ML estimates for possibly hypothetical materials (not simulated directly):

formula, symmetry, functional, predicted energy gap [eV]
Rb₂KLuBr₆, "Fm-3m, #225", ML-DFT-HSE06, 5.5